CrSn2Ga (No. 123) | ML-r2SCAN meta-GGA | reflectance (550 nm): 66.5 %
Zr5BSb3 (No. 193) | ML-r2SCAN meta-GGA | reflectance (550 nm): 51.0 %
MgHfRhCu (F-43m) | ML-r2SCAN meta-GGA | reflectance (550 nm): 36.3 %
Nb5Ir4V (No. 123) | ML-r2SCAN meta-GGA | reflectance (550 nm): 58.7 %
Pd8RuSb2 (No. 12) | ML-r2SCAN meta-GGA | reflectance (550 nm): 60.6 %
LaIrCu6 (No. 123) | ML-r2SCAN meta-GGA | reflectance (550 nm): 56.8 %
Ti3PtN (Pm-3m) | ML-r2SCAN meta-GGA | reflectance (550 nm): 51.6 %
GeIrPb3S5 (No. 12) | ML-r²SCAN+rVV10 | reflectance (550 nm): 40.5 %
La6MnPRh3Au2 (No. 62) | ML-r2SCAN meta-GGA | reflectance (550 nm): 48.4 %
CaCuSi3 (I4mm) | ML-r2SCAN meta-GGA | reflectance (550 nm): 55.5 %
ScCr2B6 (No. 191) | ML-r2SCAN meta-GGA | reflectance (550 nm): 49.4 %
YAu3Pd8 (No. 156) | ML-r2SCAN meta-GGA | reflectance (550 nm): 57.3 %
Ba2YMg5 (No. 139) | ML-r2SCAN meta-GGA | reflectance (550 nm): 57.6 %
Sc2AlZn4Cu4Ni (No. 85) | ML-r2SCAN meta-GGA | reflectance (550 nm): 55.9 %
V2InC (No. 160) | ML-r2SCAN meta-GGA | reflectance (550 nm): 51.6 %
Sc3RuPt3Si2 (No. 189) | ML-r2SCAN meta-GGA | reflectance (550 nm): 46.2 %